Machine-learning estimates, not calculations

surrogate r2SCAN+rVV10 predicts that I4/mmm TiGa3(112) on Pm-3m LaAlO3(100) (remark: this method failed a lab check: work of separation) has a work of separation of 1.7 J/m². surrogate r2SCAN+rVV10 gives Mo (110)/NbSi2 (11−21) (remark: this method has passed no lab check, and failed one on pairs that react) a work of separation of 4.4 J/m². surrogate r2SCAN+rVV10 gives Li (100) on top of Co2MnGa (111) a work of separation of 2.7 J/m². surrogate r2SCAN+rVV10 gives CoAl (110) on top of TaB2 (10-11) a work of separation of 3.3 J/m².